Estimated by a model fitted to DFT

ML-predicted r2SCAN+rVV10 run on Co₂AlSi₂(01-11)/SrTiO₃(100) interface (remark: this method failed a lab check: work of separation) finished: ideal work of separation = 2.13 J/m²
ML-predicted r2SCAN+rVV10 run on NbSe₃(10-1)/PtCoO₂(01-12) interface finished: ideal work of separation = 0.63 J/m²
ML-predicted r2SCAN+rVV10 run on La(111)/tetragonal zirconia-structured HfO₂(101) (remark: this method failed a lab check: a work of adhesion's change between two substrates) finished: ideal work of separation = 1.45 J/m²
ML-predicted r2SCAN+rVV10 run on In(101)/SmRh(110) interface finished: ideal work of separation = 1.94 J/m²
ML-predicted r2SCAN+rVV10 run on IrO₂(101)/TiSi₂(001) [Cmcm] interface finished: ideal work of separation = 4.11 J/m²
ML-predicted r2SCAN+rVV10 run on Nb₂Se(001)/Be(10-11) interface finished: ideal work of separation = 1.47 J/m²
ML-predicted r2SCAN+rVV10 run on Nb₂GaC(0001)/NbAs₂(10-1) interface finished: ideal work of separation = 3.32 J/m²
ML-predicted r2SCAN+rVV10 run on Ir(001)/MoSi-terminated Mo₃Si(001) (remark: this method has passed no lab check, and failed one on pairs that react) finished: ideal work of separation = 5.35 J/m²
ML-predicted r2SCAN+rVV10 run on Im-3m Cs(110) on Fm-3m VH2(111) finished: ideal work of separation = 0.63 J/m²
ML-predicted r2SCAN+rVV10 run on CaAg(001)/VN(100) interface finished: ideal work of separation = 1.43 J/m²
ML-predicted r2SCAN+rVV10 run on Na(110) on B-ended ScB2(11−21) (aluminium diboride structure) (remark: this method has passed no lab check, and failed one on pairs that react) finished: ideal work of separation = 1.46 J/m²
ML-predicted r2SCAN+rVV10 run on Zr₂Ni(110)/IrO₂(101) interface finished: ideal work of separation = 6.6 J/m²
ML-predicted r2SCAN+rVV10 run on Sc₅Si₃(0001)/V₂AlC(0001) interface finished: ideal work of separation = 4.21 J/m²
ML-predicted r2SCAN+rVV10 run on V₂B₃(010)/OsSb₂(101) interface (remark: this method failed a lab check: work of separation) finished: ideal work of separation = 3.58 J/m²
ML-predicted r2SCAN+rVV10 run on hexagonal YSi₂(10-10)/YB₆(110) interface finished: ideal work of separation = 2.22 J/m²
ML-predicted r2SCAN+rVV10 run on LaS(100)/MnPd(001) interface finished: ideal work of separation = 2 J/m²